Predictions of a model fitted to DFT for known or invented materials (not first-principles results).

Formula & Symmetry & Case & Theory & Result \\
\hline
(11-20)-oriented SbBaO3 surface & P6_3cm, hexagonal & - & an ML model of the study of adsorption in HSE06 (starting from r2SCAN's structures) & energy of adsorption of OH from the Heyd–Scuseria–Ernzerhof (HSE06) functional 1.16 eV \\
(100)-oriented V2Hf4O surface & Fd-3m, cubic & - & ML-DFT (r2SCAN) & r2SCAN-calculated fluorine adsorption energy ΔE_F -3.07 eV \\
(203)-oriented PtSnNi5Se4S2 surface & P4/mmm, tetragonal & - & an ML model of the study of adsorption in HSE06 (starting from r2SCAN's structures) & hybrid-DFT (HSE06) adsorption energy for *H -0.29 eV \\
(010)-oriented SnCrAuSe3 surface & Cmcm, orthorhombic & - & ML-RPBE & DFT-RPBE adsorption energy E_ads of O 1.46 eV \\
(100)-oriented Sn4Ag3Mg2Ge4P9 surface & Pca2_1, orthorhombic & - & an ML model of the study of adsorption in HSE06 (starting from r2SCAN+rVV10's structures) & energy of adsorption of CO from the Heyd–Scuseria–Ernzerhof (HSE06) functional -0.45 eV \\
Sc2Ti2CBi2 & I4/mmm & (101) surface & ML-RPBE & ΔE_ads(CH3) at the RPBE level 0.02 eV \\
Zr5V4 & P63/mcm & (11-22) surface & an ML model of the study of adsorption in HSE06 (starting from r2SCAN+rVV10's structures) & energy of adsorption of CO from the Heyd–Scuseria–Ernzerhof (HSE06) functional -3.45 eV \\
(110)-oriented SbIr2Sn9 surface & I4/mmm, tetragonal & - & an ML model of the study of adsorption in HSE06 (starting from r2SCAN's structures) & energy of adsorption of CH3 from the Heyd–Scuseria–Ernzerhof (HSE06) functional 0.73 eV \\
(110)-oriented Ti surface & I4/mmm, tetragonal & - & ML-RPBE & ΔE_ads(CH3) at the RPBE level -0.06 eV \\
(201)-oriented CoNi surface & P4/mmm, tetragonal & - & ML-DFT (r2SCAN) & adsorption energy of OH calculated with the r²SCAN functional -0.63 eV \\
(11-20)-oriented UCsBr6 surface & R-3, rhombohedral & - & an ML model of the study of adsorption in HSE06 (starting from r2SCAN+rVV10's structures) & energy of adsorption of CO from the Heyd–Scuseria–Ernzerhof (HSE06) functional -0.01 eV \\
(100)-oriented Mo2O3 surface & C2/c, monoclinic & - & ML-RPBE & DFT-RPBE adsorption energy E_ads of C 3.30 eV \\